Q: What does ML-DFT-r2SCAN give for Cu2TbLaO2Te2 in P4mm?
A: The hole polaron mass is 0.77 m_e.

Task: estimate the ML-DFT-r2SCAN result for Ba3TiSi2O9 in P-3m1.
Answer: hole polaron mass 3.58 m_e

Q: What does ML-r2SCAN+rVV10 and r2SCAN give for P2SeS2 in P2_1/c?
A: The hole polaron mass is 1.19 m_e.

Task: estimate the ML-DFT-r2SCAN result for Al7Sc5N12 in Pmc2_1.
Answer: hole polaron mass 2.69 m_e

Task: estimate the ML-r2SCAN+rVV10 and r2SCAN result for La3Se2SBr3 in P1.
Answer: hole polaron mass 2.07 m_e

Task: estimate the ML-DFT-r2SCAN result for CsSe2O6 in R-3m.
Answer: hole polaron mass 5.0 m_e

Q: What does ML-DFT-r2SCAN give for AlSr3As3 in Pnma?
A: The hole polaron mass is 0.77 m_e.

Task: estimate the ML-r2SCAN+rVV10 and r2SCAN result for SbOAt3 in C2.
Answer: hole polaron mass 0.85 m_e

Task: estimate the ML-DFT-r2SCAN result for AlIn3P4 in P-43m.
Answer: hole polaron mass 0.61 m_e

Q: What does ML-DFT-r2SCAN give for BiP3O9 in C222_1?
A: The hole polaron mass is 13.1 m_e.

Q: What does ML-DFT-r2SCAN give for Mg5Ag2Sb4 in Cmm2?
A: The hole polaron mass is 0.349 m_e.

Task: estimate the ML-DFT-r2SCAN result for In2Sr3P4 in C2/c.
Answer: hole polaron mass 0.40 m_e